Estimates from a network trained on simulations (not calculations).

[ML-r²SCAN] BaYAu2Fe2 (P21): daylight through a 10 nm film = 30.2 %
[ML-r²SCAN] ordered Na1.5Li0.5Hf0.75Zr0.25H6 (P42/mnm, no. 136): gap slope with pressure = -20 meV/GPa
[ML-r²SCAN] KBaVO4 (P212121, no. 19), for T = 300 K: median lifetime (heat carriers) = 3.33 ps
[ML-r2SCAN shifted to the HSE06 gap] scheelite-type thulium vanadate: Abbe number = 23.8